# Surrogate-model predictions for possibly hypothetical materials (not calculations)

Q: What does ML-HSE06 hybrid DFT give for Sm2GdNb3Se4S8 [Imm2]?
A: The reflectance in the transparent region below the gap is 0.238.

Q: What does ML-HSE06 hybrid DFT give for AgMgPO4 [I-4]?
A: The reflectance in the transparent region below the gap is 0.0515.

Q: What does ML-HSE06 hybrid DFT give for Ba3Se2O9 [Cmme]?
A: The reflectance in the transparent region below the gap is 0.079.

Task: estimate the ML-r2SCAN+U and HSE06 result for Cd2FeCr3O8 (cadmium iron chromium oxide) [P-3m1].
Answer: reflectance in the transparent region below the gap 0.135

Task: estimate the ML-HSE06 hybrid DFT result for BaRaNb3InO10 [P1].
Answer: reflectance in the transparent region below the gap 0.149

Q: What does ML-HSE06 hybrid DFT give for BaBe2N2 (barium beryllium nitride) [I4/mcm]?
A: The reflectance in the transparent region below the gap is 0.141.

Q: What does ML-HSE06 hybrid DFT give for GaCd2O2(AsO4) [Cmc21]?
A: The reflectance in the transparent region below the gap is 0.091.

Task: estimate the ML-HSE06 hybrid DFT result for CaHg2O3 (calcium mercury oxide) [C2].
Answer: reflectance in the transparent region below the gap 0.124